Estimates, from a fitted model

For each compound: ML-estimated highest phonon frequency [cm⁻¹]; ML-estimated incompressibility [GPa]
EuI3: 144 17.0
MoMgZn$_{2}$O$_{6}$: 813 125
F$_{2}$ (P6$_{3}$/mmc, #194): 1116 3.87
KN: 1409 21.1
Cu0.007NbB0.01Bi0.99V0.006O4.022: 940 95
MnFeO2: 456 143
CaIr0.4Pt0.6O3: 674 165
Pt$_{3}$NaCs$_{6}$Br$_{18}$Cl: 260 12.1
Ge$_{6}$B$_{3}$H$_{9}$N$_{14}$: 2885 58
Sn$_{3}$Rb$_{5}$GeI$_{9}$Br$_{6}$: 196 12.6
CsBrF$_{4}$ (cesium tetrafluorobromate): 547 12.5
ScO$_{2}$ (scandium dioxide) (P4$_{2}$/mnm, #136): 853 195
Tm$_{3}$Si$_{4}$Ag$_{12}$As$_{3}$O$_{26}$: 989 107
GaScTm$_{2}$O$_{6}$: 702 171
LuAlCu: 299 95
MgCu$_{2}$As$_{2}$: 264 77
FeI5: 229 9.8
SnEuMgH: 700 37.0
LiAg2.85Na0.15Ir2O6: 703 122
In$_{0.08}$Ga$_{0.92}$As: 270 72
NbTmSr$_{2}$O$_{6}$: 801 145
Ca5Gd8Mn4O21: 659 131
Cs3InSi: 266 12.0
SrFe$_{0.8}$Pb$_{0.2}$O$_{3}$: 598 144
LuLiO$_{2}$ (R$\bar{3}$m, #166): 618 109
MnBC5Br2O5: 2144 18.4
AgCdLuP$_{2}$: 305 75
Ag$_{1.96}$Cs$_{0.04}$Se (P2$_{1}$/c, #14): 193 61
Sn$_{0.96}$Si$_{0.04}$As: 157 63
CuCl1.8F0.2: 456 19.2
Na2CuMnB6N6: 1736 63